Estimated by a model fitted to DFT

{"compound": "α-quartz silicon(IV) oxide", "space_group": "P3221", "system": "aluminum replacing silicon next to a nitrogen interstitial defect", "method": "ML-predicted HSE06", "remark": "shallow levels aren't counted", "transition level above valence band (-1/-2) [eV]": 5.25}
{"compound": "diamond-cubic Ge", "space_group": "Fd-3m", "system": "Ga on Ge's site next to Te on Ge's site", "method": "surrogate HSE06", "binding energy (positive if they attract) (Fermi level at the valence band's top) [eV]": 0.83}
{"compound": "disilicon dinitride oxide", "space_group": "Cmc21", "system": "silver replacing silicon next to sulfur replacing oxygen", "method": "ML-predicted HSE06", "binding energy (positive if they attract) (Ag_Si(-2) + S_O(0) → Ag_Si–S_O(-2)) [eV]": 1.43}
{"compound": "rutile germanium oxide", "space_group": "P42/mnm", "system": "carbon replacing oxygen next to gallium replacing germanium", "method": "ML-predicted HSE06", "remark": "shallow levels aren't counted", "transition level above valence band (+5/+3) [eV]": 1.12}
{"compound": "HfO2", "space_group": "Pca21", "system": "F on O's site next to In on Hf's site", "method": "ML-estimated HSE06", "binding energy (positive if they attract) (F_O(+1) + In_Hf(0) → F_O–In_Hf(+1)) [eV]": 0.25}
{"compound": "elemental silicon-I", "system": "substitutional zinc atom next to a vanadium interstitial defect", "method": "estimated HSE06", "binding energy (positive if they attract) (Fermi level at the valence band's top) [eV]": 1.64}
{"compound": "bixbyite indium sesquioxide", "space_group": "Ia-3", "system": "fluorine replacing oxygen next to an oxygen interstitial", "method": "ML-HSE06", "binding energy (positive if they attract) (F_O(+1) + O_i(-2) → F_O–O_i(-1)) [eV]": 1.88}
{"compound": "zinc-blende SiGe", "space_group": "F-43m", "system": "Ca on Si's site next to vanadium (V, which isn't a vacancy) on Ge's site, an ordered alloy", "method": "ML-HSE06", "binding energy (positive if they attract) (Ca_Si(0) + vanadium_Ge(+1) → Ca_Si–vanadium_Ge(+1)) [eV]": 0.86}
{"compound": "rutile tin(IV) oxide", "space_group": "P42/mnm", "system": "magnesium replacing tin next to nitrogen replacing oxygen", "method": "surrogate HSE06", "binding energy (positive if they attract) (Mg_Sn(-2) + N_O(0) → Mg_Sn–N_O(-2)) [eV]": -0.08}
{"compound": "molybdenum(IV) sulfide", "space_group": "P63/mmc", "system": "interstitial tellurium (Te_i) diffusion, bulk 2H, 2+ charge state", "method": "ML-r2SCAN", "migration barrier [eV]": 1.18}
{"compound": "beta-trisilicon tetranitride", "system": "titanium replacing silicon next to zirconium replacing silicon", "method": "surrogate HSE06", "binding energy (positive if they attract) (Ti_Si(-1) + Zr_Si(-2) → Ti_Si–Zr_Si(-3)) [eV]": -0.39}
{"compound": "zinc-blende GaAs", "space_group": "F-43m", "system": "In on Ga's site next to Ti on Ga's site", "method": "ML-predicted HSE06", "remark": "shallow levels aren't counted", "transition level below conduction band (+1/0) [eV]": 0.67}
{"compound": "ordered Hf0.5Zr0.5O2", "space_group": "Pc", "system": "lanthanum replacing zirconium next to a manganese interstitial defect, ordered alloy", "method": "ML-predicted HSE06", "remark": "shallow levels aren't counted", "transition level above valence band (+5/+4) [eV]": 0.37}
{"compound": "anatase (titanium(IV) oxide)", "system": "manganese replacing titanium next to a sodium interstitial defect", "method": "ML-estimated HSE06", "binding energy (positive if they attract) (between neutral defects) [eV]": 1.52}
{"compound": "BN", "space_group": "F-43m", "system": "interstitial Cu next to interstitial Li", "method": "surrogate HSE06", "binding energy (positive if they attract) (Cu_i(+2) + Li_i(+1) → Cu_i–Li_i(+3)) [eV]": -0.99}
{"compound": "monoclinic ZrO2", "space_group": "P21/c", "system": "Hf on Zr's site next to Li on Zr's site", "method": "surrogate HSE06", "binding energy (positive if they attract) (Fermi level at the host's own trapped hole's level) [eV]": 0}
{"compound": "zinc telluride", "space_group": "F-43m", "system": "interstitial gold (Au_i) diffusion, zinc-blende, 1+ charge state", "method": "surrogate HSE06", "migration barrier [eV]": 0.39}
{"compound": "InGaZnO4", "space_group": "P2/m", "system": "As on O's site next to a vacancy of O, an ordered alloy", "method": "surrogate HSE06", "remark": "shallow levels aren't counted", "transition level above valence band (+7/+5) [eV]": 0.37}
{"compound": "C", "space_group": "Fd-3m", "system": "Ag on C's site next to interstitial C", "method": "ML-HSE06", "binding energy (positive if they attract) (Ag_C(0) + C_i(+1) → Ag_C–C_i(+1)) [eV]": 6.19}
{"compound": "wurtzite BeO", "space_group": "P63mc", "system": "Mo on Be's site next to Y on Be's site", "method": "ML-HSE06", "remark": "shallow levels aren't counted", "transition level above valence band (0/-1) [eV]": 7.5}
{"compound": "wurtzite gallium mononitride", "system": "beryllium interstitial defect next to a nitrogen interstitial", "method": "ML-predicted HSE06", "binding energy (positive if they attract) (Fermi level at the conduction band's bottom) [eV]": 2.66}
{"compound": "cubic zinc(II) sulfide", "system": "sulfur vacancy defect next to a chromium interstitial defect", "method": "ML-HSE06", "remark": "shallow levels aren't counted", "transition level below conduction band (+1/0) [eV]": 1.41}
{"compound": "cuprite (dicopper oxide)", "system": "magnesium replacing copper next to sulfur replacing oxygen", "method": "surrogate HSE06", "remark": "shallow levels aren't counted", "transition level above valence band (0/-1) [eV]": 1.8}
{"compound": "carborundum", "space_group": "P63mc", "system": "tin–vacancy pair moving on the silicon sublattice, 4H, 1+ charge state", "method": "ML-estimated r2SCAN", "migration barrier [eV]": 6.35}